Estimates for ideal, clean interfaces

We ran ML-estimated r2SCAN+rVV10 on a film of Be (10-11) (P6₃/mmc) on Ta₂Ni (110) (I4/mcm) and found that its work of separation W_sep is 4.65 J/m². We ran ML-estimated r2SCAN+rVV10 on a film of Ni (100) (Fm-3m) on NbRh₃ (110) (Pm-3m) and found that its work of separation W_sep is 4.23 J/m². We ran ML-estimated r2SCAN+rVV10 on a film of LaGa₂ (10-11) (P6/mmm) on Mo₂B (001) (I4/mcm) and found that its work of separation W_sep is 3 J/m². When a film of Ru (0001) (P6₃/mmc) on YRh₂ (111) (Fd-3m) is calculated with ML-estimated r2SCAN+rVV10, the work of separation W_sep is 3.89 J/m². We ran ML-estimated r2SCAN+rVV10 on a film of Y₂BiO₂ (001) (I4/mmm) on MgAl₂O₄ (110) (Fd-3m) (remark: this method failed a lab check: work of separation) and found that its work of separation W_sep is 1.53 J/m². When F-43m DyNiSb(110) on F-43m CuI(110) is calculated with ML-estimated r2SCAN+rVV10, the work of separation W_sep is 1.38 J/m². We ran ML-estimated r2SCAN+rVV10 on a film of AgYTe₂ (101) (P-42₁m) on ThS₂ (001) (Pnma) and found that its work of separation W_sep is 1.12 J/m². When a film of TiSi₂ (010) (Fddd) on Cu₂GeTe₃ (101) (Imm2) is calculated with ML-estimated r2SCAN+rVV10, the work of separation W_sep is 1.44 J/m².